Estimated by a model fitted to DFT

monoclinic HfO2, Nb_Hf-Mn_i complex; ML-estimated HSE06 (remark: shallow levels aren't counted); +4/+3 level below the conduction band minimum 3.81 eV
4H-SiC, P_C-Li_i pair; ML-estimated HSE06 (remark: shallow levels aren't counted); +2/0 thermodynamic level below the CBM 0.63 eV
α-Al2O3, La_Al-Sn_Al pair; surrogate HSE06 (remark: shallow levels aren't counted); transition level above valence band (+2/+1) 0.47 eV
diamond cubic Si (Fd-3m), nearest-neighbor pair of a Cr atom at an interstitial site and Te replacing a Si atom; ML-predicted HSE06 (remark: shallow levels aren't counted); energy of the +1/0 transition above the valence band top 1.1 eV